ML estimates for real and hypothetical materials:

Calculations on MnZn12Pd7Rh10 (P3m1) with ML-r2SCAN meta-GGA yield a heat of formation of -0.43 eV per atom.
With ML-r2SCAN+D3, we obtain for glassy Ge21As11Se68 (remark: a learned potential made the glass) a predicted E_g excluding tail states of 1.79 eV.